{"compound": "Co2GaAl", "space_group": "No. 225", "method": "ML-r2SCAN", "Poisson's ratio": 0.233}
{"compound": "LaYPtNi", "space_group": "No. 38", "method": "ML-r2SCAN", "Poisson's ratio": 0.366}
{"compound": "SrMnN", "space_group": "No. 62", "method": "ML-r2SCAN", "Poisson's ratio": 0.260}
{"compound": "Rb2In2O5", "space_group": "Imma", "method": "ML-r2SCAN", "Poisson's ratio": 0.332}
{"compound": "Tm4Fe5P12Rh15", "space_group": "No. 62", "method": "ML-r2SCAN", "Poisson's ratio": 0.306}
{"compound": "TaGa2Cu", "space_group": "No. 139", "method": "ML-r2SCAN", "Poisson's ratio": 0.276}
{"compound": "Cd2Se3O6", "space_group": "No. 2", "method": "ML-r²SCAN+rVV10", "Poisson's ratio": 0.323}
{"compound": "Na2Nb3WO12", "space_group": "No. 161", "method": "ML-r2SCAN", "Poisson's ratio": 0.279}
{"compound": "CaLaCu2O4", "space_group": "No. 139", "method": "ML-r2SCAN", "Poisson's ratio": 0.304}
{"compound": "Rb2TiO3", "space_group": "C2/m", "method": "ML-r2SCAN", "Poisson's ratio": 0.323}
{"compound": "MgIr4Sb3", "space_group": "P4/mmm", "method": "ML-r2SCAN", "Poisson's ratio": 0.349}
{"compound": "YSc3O6", "space_group": "No. 11", "method": "ML-r2SCAN", "Poisson's ratio": 0.287}